Machine-learning estimates, not calculations

4H-SiC, substitutional gallium on the silicon site next to substitutional palladium on the silicon site by surrogate HSE06 -> E_bind ((Ga_Si–Pd_Si)[−3] from Ga_Si[−1] + Pd_Si[−2], > 0 is attractive) -0.86 eV
diamond cubic Si (space group Fd-3m), chromium interstitial next to the oxygen interstitial by ML-estimated HSE06 -> E_bind (n-type limit, EF = Ec, > 0 is attractive) 0.55 eV
beta-Si3N4 (space group P63/m), sodium interstitial next to the oxygen interstitial by ML-HSE06 -> E_bind ((Na_i–O_i)[+1] from Na_i[+1] + O_i[0], > 0 is attractive) 0.55 eV
Si2N2O (space group Cmc21), Cd on Si's site next to P on Si's site by estimated HSE06 -> E_bind ((Cd_Si–P_Si)[−1] from Cd_Si[−2] + P_Si[+1], > 0 is attractive) 1.86 eV
α-Al2O3 (space group R-3c), C on O's site next to interstitial Cu by ML-HSE06 -> E_bind ((C_O–Cu_i)[+4] from C_O[+2] + Cu_i[+2], > 0 is attractive) -0.37 eV
monoclinic ZrO2, substitutional sodium on the zirconium site next to the manganese interstitial by ML-predicted HSE06 -> E_bind (Fermi level at the host's own trapped hole's level, > 0 is attractive) 0.51 eV
ordered Hf0.5Zr0.5O2 (space group Pc), substitutional lanthanum on the zirconium site next to substitutional lithium on the zirconium site, ordered alloy by ML-HSE06 -> E_bind ((La_Zr–Li_Zr)[−2] from La_Zr[−1] + Li_Zr[−1], > 0 is attractive) 0.67 eV
polar orthorhombic HfO2 (space group Pca21), substitutional copper on the hafnium site next to substitutional lanthanum on the hafnium site by surrogate HSE06 -> E_bind ((Cu_Hf–La_Hf)[−1] from Cu_Hf[0] + La_Hf[−1], > 0 is attractive) 1.1 eV